crystal & method & remark & predicted gap without tail states [eV] \\
\hline
a-Ga$_{0.11}$Ge$_{0.11}$As$_{0.16}$Te$_{0.62}$ & ML-HSE06 & a learned potential made the glass & 1.35 \\
amorphous Sr21As42S34Se3 & ML-HSE06 & a learned potential made the glass & 2.45 \\